{"formula": "CaV12CoSi5", "sg": "Pbcm", "xc": "ML-r2SCAN", "interband ε_2 at 0.75 eV": 58}
{"formula": "Ba8Ga2TcO4", "sg": "C2/c", "xc": "ML-r2SCAN", "interband ε_2 at 0.75 eV": 12.6}
{"formula": "IrNiLa₄", "sg": "C2/m", "xc": "ML-r2SCAN", "interband ε_2 at 0.75 eV": 43.1}
{"formula": "Pd₂La₂Sb", "sg": "C2/c", "xc": "ML-r2SCAN+rVV10", "interband ε_2 at 0.75 eV": 28.3}
{"formula": "Ba2B6AuCu", "sg": "R-3m", "xc": "ML-r2SCAN", "interband ε_2 at 0.75 eV": 31.1}
{"formula": "SrPt2CuAl4", "sg": "R-3m", "xc": "ML-r2SCAN", "interband ε_2 at 0.75 eV": 38.7}
{"formula": "Al₃Ag₈Pd₃", "sg": "Immm", "xc": "ML-r2SCAN", "interband ε_2 at 0.75 eV": 55}
{"formula": "In₃AgLa₄", "sg": "P4/mmm", "xc": "ML-r2SCAN", "interband ε_2 at 0.75 eV": 38.2}
{"formula": "ScRu₂Co", "sg": "P4/mmm", "xc": "ML-r2SCAN", "interband ε_2 at 0.75 eV": 64}
{"formula": "LaSe₆Cu₆", "sg": "Immm", "xc": "ML-r2SCAN", "interband ε_2 at 0.75 eV": 15.1}
{"formula": "Li2V3AgAs6", "sg": "P4mm", "xc": "ML-r2SCAN", "interband ε_2 at 0.75 eV": 26.2}
{"formula": "NaPt2Cu", "sg": "Pmmn", "xc": "ML-r2SCAN", "interband ε_2 at 0.75 eV": 31.1}